# Properties predicted by machine learning for materials that may not exist (not calculations)

With ML-r²SCAN with hybrid band edges, we obtain for a-Al0.6Si0.4O1.7 on a Si3Ge substrate (remark: a learned potential made the glass; this method failed a lab check) a CBO (Al0.6Si0.4O1.7 minus Si3Ge) of 2.43 eV. With ML-r²SCAN with hybrid band edges, we obtain for amorphous Nb0.6Si0.4O2.3 on monolayer MoSe2 (remark: a learned potential made the glass; this method failed a lab check) a CBO (Nb0.6Si0.4O2.3 minus MoSe2) of 0.16 eV. Calculations on amorphous Mg2Sc2O5 on Si with ML-r²SCAN with hybrid band edges (remark: a learned potential made the glass; this method failed a lab check) yield a CBO (Mg2Sc2O5 minus Si) of 1.68 eV. With ML-r²SCAN with hybrid band edges, we obtain for amorphous Ge0.6Si0.4O1.22N0.52 on Ge (remark: a learned potential made the glass; this method failed a lab check) a CBO (Ge0.6Si0.4O1.22N0.52 minus Ge) of 2.07 eV. Calculations on a-Si0.9Mg0.1O1.9 on a GaN substrate with ML-r²SCAN with hybrid band edges (remark: a learned potential made the glass; this method failed a lab check) yield a CBO (Si0.9Mg0.1O1.9 minus GaN) of 3.89 eV. Calculations on a-AlTaO4 on a 4H-SiC substrate with ML-r²SCAN with hybrid band edges (remark: a learned potential made the glass; this method failed a lab check) yield a CBO (AlTaO4 minus 4H-SiC) of 0.57 eV. Calculations on a-B0.8Ti0.2O1.6 on a Si substrate with ML-r²SCAN with hybrid band edges (remark: a learned potential made the glass; this method failed a lab check) yield a CBO (B0.8Ti0.2O1.6 minus Si) of 1.62 eV. Calculations on a-Nd0.7Ta0.3O1.8 on a single-layer MoS2 substrate with ML-r²SCAN with hybrid band edges (remark: a learned potential made the glass; this method failed a lab check; 4f levels left out) yield a CBO (Nd0.7Ta0.3O1.8 minus MoS2) of 3.26 eV. Calculations on a-Hf0.8In0.2O1.9 on a GaN substrate with ML-r²SCAN with hybrid band edges (remark: a learned potential made the glass; this method failed a lab check) yield a CBO (Hf0.8In0.2O1.9 minus GaN) of 0.83 eV. With ML-r²SCAN with hybrid band edges, we obtain for a-Ti0.9Zr0.1O1.71N0.19 on a GaN substrate (remark: a learned potential made the glass; this method failed a lab check) a CBO (Ti0.9Zr0.1O1.71N0.19 minus GaN) of 0.42 eV. Calculations on a-Hf0.6Pr0.4O1.31N0.33 on a 4H-SiC substrate with ML-r²SCAN with hybrid band edges (remark: a learned potential made the glass; this method failed a lab check; 4f levels left out) yield a CBO (Hf0.6Pr0.4O1.31N0.33 minus 4H-SiC) of 0.24 eV. With ML-r²SCAN with hybrid band edges, we obtain for a-Pr0.9Mg0.1O1.05N0.26 on a GaN substrate (remark: a learned potential made the glass; this method failed a lab check; 4f levels left out) a CBO (Pr0.9Mg0.1O1.05N0.26 minus GaN) of 0.74 eV. Calculations on a-Ti0.9Hf0.1O1.22N0.52 on a single-layer WSe2 substrate with ML-r²SCAN with hybrid band edges (remark: a learned potential made the glass; this method failed a lab check) yield a CBO (Ti0.9Hf0.1O1.22N0.52 minus WSe2) of -0.28 eV. Calculations on amorphous Si0.6Ga0.4O1.8 on Si with ML-r²SCAN with hybrid band edges (remark: a learned potential made the glass; this method failed a lab check) yield a CBO (Si0.6Ga0.4O1.8 minus Si) of 1.29 eV. With ML-r²SCAN with hybrid band edges, we obtain for a-Y0.8Al0.2O1.5 on a single-layer WS2 substrate (remark: a learned potential made the glass; this method failed a lab check) a CBO (Y0.8Al0.2O1.5 minus WS2) of 3.11 eV. Calculations on amorphous P0.7Sc0.3O2.2 on 4H-SiC with ML-r²SCAN with hybrid band edges (remark: a learned potential made the glass; this method failed a lab check) yield a CBO (P0.7Sc0.3O2.2 minus 4H-SiC) of 3.64 eV. With ML-r²SCAN with hybrid band edges, we obtain for a-Sc0.8B0.2O1.5 on a single-layer MoS2 substrate (remark: a learned potential made the glass; this method failed a lab check) a CBO (Sc0.8B0.2O1.5 minus MoS2) of 2.80 eV. With ML-r²SCAN with hybrid band edges, we obtain for amorphous Zr0.9Lu0.1O1.95 on AlGaAs2 (remark: a learned potential made the glass; this method failed a lab check) a CBO (Zr0.9Lu0.1O1.95 minus AlGaAs2) of 0.84 eV. With ML-r²SCAN with hybrid band edges, we obtain for a-TiSiO4 on a 4H-SiC substrate (remark: a learned potential made the glass; this method failed a lab check) a CBO (TiSiO4 minus 4H-SiC) of 0.66 eV. Calculations on amorphous Tb0.6Ge0.4O1.7 on 4H-SiC with ML-r²SCAN with hybrid band edges (remark: a learned potential made the glass; this method failed a lab check; 4f levels left out) yield a CBO (Tb0.6Ge0.4O1.7 minus 4H-SiC) of 0.25 eV. With ML-r²SCAN with hybrid band edges, we obtain for a-La0.6Y0.4O1.5 on a Si3Ge substrate (remark: a learned potential made the glass; this method failed a lab check) a CBO (La0.6Y0.4O1.5 minus Si3Ge) of 1.97 eV. With ML-r²SCAN with hybrid band edges, we obtain for a-Al0.9Mg0.1O1.05N0.26 on a Ge substrate (remark: a learned potential made the glass; this method failed a lab check) a CBO (Al0.9Mg0.1O1.05N0.26 minus Ge) of 2.37 eV. With ML-r²SCAN with hybrid band edges, we obtain for amorphous Nd0.9Hf0.1O1.33N0.15 on Ge (remark: a learned potential made the glass; this method failed a lab check; 4f levels left out) a CBO (Nd0.9Hf0.1O1.33N0.15 minus Ge) of 2.18 eV. Calculations on a-Ta0.7Sc0.3O2.2 on an InAs substrate with ML-r²SCAN with hybrid band edges (remark: a learned potential made the glass; this method failed a lab check) yield a CBO (Ta0.7Sc0.3O2.2 minus InAs) of 2.87 eV. Calculations on a-Dy2O3 on a 4H-SiC substrate with ML-r²SCAN with hybrid band edges (remark: a learned potential made the glass; this method failed a lab check; 4f levels left out) yield a CBO (Dy2O3 minus 4H-SiC) of -0.31 eV. Calculations on a-Al0.9Lu0.1O1.5 on a 4H-SiC substrate with ML-r²SCAN with hybrid band edges (remark: a learned potential made the glass; this method failed a lab check) yield a CBO (Al0.9Lu0.1O1.5 minus 4H-SiC) of 0.91 eV. Calculations on a-TiO2 on a Ge substrate with ML-r²SCAN with hybrid band edges (remark: a learned potential made the glass; this method failed a lab check) yield a CBO (TiO2 minus Ge) of 1.06 eV. Calculations on amorphous Sc0.6Al0.4O0.91N0.39 on 3C-SiC with ML-r²SCAN with hybrid band edges (remark: a learned potential made the glass; this method failed a lab check) yield a CBO (Sc0.6Al0.4O0.91N0.39 minus 3C-SiC) of 2.13 eV. With ML-r²SCAN with hybrid band edges, we obtain for a-N0.8Si0.2O1.6 on a 4H-SiC substrate (remark: a learned potential made the glass; this method failed a lab check) a CBO (N0.8Si0.2O1.6 minus 4H-SiC) of 2.05 eV. Calculations on amorphous HfMgO3 on InGaP2 with ML-r²SCAN with hybrid band edges (remark: a learned potential made the glass; this method failed a lab check) yield a CBO (HfMgO3 minus InGaP2) of 2.02 eV. With ML-r²SCAN with hybrid band edges, after melting in r²SCAN, we obtain for amorphous Zr0.8Nb0.2O2.1 on Si (remark: this method failed a lab check) a CBO (Zr0.8Nb0.2O2.1 minus Si) of 0.69 eV. With ML-r²SCAN with hybrid band edges, we obtain for a-Sr0.8Ga0.2O1.1 on a Si substrate (remark: a learned potential made the glass; this method failed a lab check) a CBO (Sr0.8Ga0.2O1.1 minus Si) of 0.90 eV.